Learned estimates of DFT results for real and hypothetical materials

Calculations on ZrIrGe in P6̄2c, no. 190 with ML-r2SCAN meta-GGA yield an interband ε2 at 1 eV of 20.5.

Calculations on Pt₅Ga₂Si₈ in I4/m, no. 87 with ML-r2SCAN meta-GGA yield an interband ε2 at 1 eV of 25.8.

Calculations on Pt₅Ga₂Sn₅ in C2/m, no. 12 with ML-r2SCAN meta-GGA yield an interband ε2 at 1 eV of 38.1.

With ML-r2SCAN meta-GGA, we obtain for Bi₇Ga₅ in C2/m, no. 12 an interband ε2 at 1 eV of 73.

With ML-r2SCAN meta-GGA, we obtain for Pt₆Cu₂Co in C2/m, no. 12 an interband ε2 at 1 eV of 70.

With ML-r2SCAN meta-GGA, we obtain for La₂ScCu₃ in P6₃/mmc, no. 194 an interband ε2 at 1 eV of 46.0.

Calculations on Sr₇LaTm₂Mg₁₄Cu₇Ag in I4mm, no. 107 with ML-r2SCAN meta-GGA yield an interband ε2 at 1 eV of 36.8.

With ML-r2SCAN meta-GGA, we obtain for Ba2Mn2Ir in Immm an interband ε2 at 1 eV of 20.4.

With ML-r2SCAN meta-GGA, we obtain for LaAuIn₄ in Cmmm, no. 65 an interband ε2 at 1 eV of 50.7.

Calculations on Y2Pt3AuSi4 in P-4m2 with ML-r2SCAN meta-GGA yield an interband ε2 at 1 eV of 21.9.

Calculations on SrZnIn5Pd3W9 in I-4 with ML-r2SCAN meta-GGA yield an interband ε2 at 1 eV of 31.6.

With ML-r2SCAN meta-GGA, we obtain for PrAlGe₂ in Pnma, no. 62 an interband ε2 at 1 eV of 31.9.

With ML-r2SCAN meta-GGA, we obtain for SrMg₈GaPd₁₀Au₄ in P1, no. 1 an interband ε2 at 1 eV of 37.4.

With ML-r2SCAN+rVV10, we obtain for Sr₁₂Y₂Te₆P₃Se₅ in C2/m, no. 12 an interband ε2 at 1 eV of 0.386.

Calculations on Ba₂Sr₁₈Ga₃SnPt₄ in Pnma, no. 62 with ML-r2SCAN meta-GGA yield an interband ε2 at 1 eV of 24.4.

With ML-r2SCAN meta-GGA, we obtain for Ti₃WGe₄Sb₄ in P4mm, no. 99 an interband ε2 at 1 eV of 20.5.

Calculations on SmPt₄Al in F4̄3m, no. 216 with ML-r2SCAN meta-GGA yield an interband ε2 at 1 eV of 35.0.

Calculations on Nb₂MnAl₅ in P4̄m2, no. 115 with ML-r2SCAN meta-GGA yield an interband ε2 at 1 eV of 28.4.

Calculations on Pd4Zn3Si in I4/mmm with ML-r2SCAN meta-GGA yield an interband ε2 at 1 eV of 12.4.

Calculations on Mg3RhNi2Ga3 in P-62m with ML-r2SCAN meta-GGA yield an interband ε2 at 1 eV of 38.1.

With ML-r2SCAN meta-GGA, we obtain for Nb₂RhZn in Pmmm, no. 47 an interband ε2 at 1 eV of 37.8.

Calculations on Hf₄TiZn₃ in P4/mmm, no. 123 with ML-r2SCAN meta-GGA yield an interband ε2 at 1 eV of 31.0.

With ML-r2SCAN meta-GGA, we obtain for W₂Ir₃Zn in P4/mmm, no. 123 an interband ε2 at 1 eV of 24.3.

With ML-r2SCAN meta-GGA, we obtain for Cu₄SnRu in F4̄3m, no. 216 an interband ε2 at 1 eV of 46.6.